| Formula | Symmetry | System | Functional | Diffusion energy barrier [eV] |
|---|---|---|---|---|
| barium zirconium oxide Ba7Zr4O15 | P21 | V_{Ba} migration, ion charge: 2, path: the easiest | ML-HSE06 on a learned potential's paths | 1.29 |
| Ba5As3F | I4/mcm | F migration by the vacancy mechanism, charge: -1, path: the easiest | ML-HSE06 on a learned potential's paths | 1.85 |
| Ca5B3O9F | Cm | migration of the F interstitial, ion charge: -1, path: the easiest | ML-HSE06 on a learned potential's paths | 0.09 |
| bismuth tin telluride Bi4SnTe7 | P-3m1 | migration of the Te interstitial, path: the easiest | ML-HSE06 on a learned potential's paths | 0.57 |
| Y3Au2 | R-3 | Y migration by the interstitial mechanism, path: the easiest | ML-r²SCAN on a learned potential's paths | 0.57 |
| Ta3Li3OS2F12 | Cmcm | migration of the F interstitial, ion charge: -1, path: the easiest | ML-HSE06 on a learned potential's paths | 0.43 |
| Ba2Mn2OS2Cl2 | I4/mmm | Ba migration by the interstitial mechanism, charge: 2, path: the easiest | ML-HSE06 on a learned potential's paths | 0.90 |
| aluminum vanadium oxide AlV2O4 | Fd-3m | migration of the vanadium interstitial, path: the easiest | ML-r²SCAN on a learned potential's paths | 0.96 |